# Approximate values from a learned model for possibly hypothetical materials

[ML-DFT (r2SCAN)] Bi4As2S3 [R-3m]: modulus of rigidity = 19 GPa
[ML-RPBE] CuMg2(100) slab [P4/mmm]: energy of nitrogen adsorption with the revised Perdew–Burke–Ernzerhof (RPBE) functional = -0.4 eV
[ML-DFT (r2SCAN)] Mo3In [Cmcm] (remark: without LO-TO splitting): highest optical phonon frequency at Γ = 274 cm⁻¹
[ML-r2SCAN+rVV10] Zn3In2Se2S4 [R3]: modulus of rigidity = 23 GPa
[ML-r2SCAN+rVV10 with HSE06 band edges] BaSr2Be6As6 [P-31m], carbon substitutional on arsenic (C(As)), at the chemical potential limit most favorable to the defect (remark: further charges may be stable): defect formation energy at mid-gap = 1.6 eV
[ML-r2SCAN+rVV10] Au (111)/B-terminated AlB2 (10−14) (aluminium diboride structure) stack (remark: this method failed a lab check): W_sep = 2.4 J/m^2
[ML-r2SCAN+rVV10] hexagonal YGa2 (0001) on cubic Ge (100) (remark: this method failed a lab check): W_sep = 2.6 J/m^2
[ML-DFT (r2SCAN)] LaHf13 [Fm-3c]: ΔHf = 0.1 eV atom⁻¹
[ML-r2SCAN+rVV10] ordered Al0.25In1.75Se5(001) slab [Cm]: E_surf = 0.2 J/m^2
[ML-r2SCAN+rVV10 with HSE06 band edges] CuPd (110)/Si3N4 (10−10) (α-silicon nitride structure) stack: electron barrier height = 4.3 eV
[ML-DFT (r2SCAN)] MgZn5 [F-43m], neutral magnesium-site vacancy (V(Mg)), Mg-rich conditions: energy of formation = 0.4 eV
[ML-r2SCAN with hybrid band edges] amorphous Hf0.9Al0.1O1.19N0.51/GaN gate stack (remark: a learned potential made the glass; this method failed a lab check): conduction band offset (barrier for electrons) = 1.2 eV
[ML-DFT (r2SCAN)] Ta3Au/InAs (110) interface: interfacial energy = 0.8 J/m^2
[ML-r2SCAN+rVV10] monolayer HfSe2/Bi (0001): unrelaxed work of separation W_sep = 0.3 J/m^2
[ML-r2SCAN+rVV10] rhombohedral NiCl2 (0001) on orthorhombic Si2CN4 (100) (remark: this method failed a lab check): W_sep = 0.2 J/m^2
[ML-DFT (r2SCAN)] Sn5Ge4MoO21 [C2/c]: static dielectric constant ε0 = 17
[ML-DFT (r2SCAN)] amorphous Zr oxynitride with 12% N (remark: a learned potential made the glass): low-frequency dielectric constant = 26
[an ML model of a learned potential] amorphous Ge30Ga10Si6Te54: mass density = 5.1 g/cm^3
[ML-DFT (r2SCAN)] Ba7Sn(BO3)6 [C2], at 300 K: lattice thermal conductivity without isotope scattering = 1.1 W m⁻¹ K⁻¹
[ML-GW (G₀W₀@HSE06)] GdV3O9 [C2/c]: predicted electronic band gap = 5.5 eV
[ML-r2SCAN with HSE06 band edges] TaCr2/In2AsP (001) interface (remark: this method failed a lab check): electron barrier height = 0.0 eV
[ML-r2SCAN+rVV10] Fm-3m Co2MnSi(110) on P63/mmc AlTi4N3(0001) (remark: this method failed a lab check): W_sep = 4.9 J/m^2
[ML-r2SCAN+rVV10] amorphous Si42Ca26Al17B15 oxide (remark: a learned potential made the glass): formation energy per atom = -3.1 eV atom⁻¹
[ML-DFT (r2SCAN)] Tl2SnSe3 [Cmc21], (100) surface: valence band maximum below the vacuum level = 5.1 eV